Crystal & Symmetry & System & Method & Remark & Result \\
\hline
monoclinic SrHfMnF$_{10}$ & C2/m & - & ML-r2SCAN+U & - & m$_e$* 10.3 m_e \\
tetragonal Sr$_2$Ni$_4$InBi$_3$ & P$\bar{4}$m2 & - & ML-r2SCAN+rVV10 & - & ω$_p$ 3.96 eV \\
tetragonal Al$_3$Ga$_2$As & P4/mmm & - & ML-r2SCAN & - & incompressibility 73 GPa \\
melt-quenched amorphous Y$_2$O$_3$-Nb$_2$O$_5$ (molar ratio 55:45) & - & - & ML-r2SCAN & a learned potential made the glass & static relative permittivity 21.3 \\
Fe(110) on Ta3N5(011) (pseudobrookite structure) & - & - & ML-r2SCAN+rVV10 with HSE06 band edges & - & φ$_{Bn}$ 0.18 eV \\
orthorhombic Na$_2$Cd$_3$(P$_2$O$_7$)$_2$ & C222$_1$ & - & ML-HSE06 & - & predicted electronic band gap 5.13 eV \\
Zr3Ti3Bi4 & Cmcm & (111) surface & ML-r2SCAN & - & electron work function 3.85 eV \\
trigonal Sr$_2$La & P$\bar{3}$m1 & - & ML-r2SCAN & - & shear modulus G 7.9 GPa \\